formula; method; remark; estimated Tauc gap [eV]
a-Si-Se-Te-Sb (27 at.% Se, 21 at.% Te and 15 at.% Sb, balance Si); ML-r2SCAN with HSE06's shift; "a learned potential made the glass; this method failed a lab check"; 1.2
amorphous tantalum germanium oxide (Ge/(Ta+Ge) = 0.34); ML-r2SCAN with HSE06's shift; "a learned potential made the glass; this method failed a lab check"; 4.9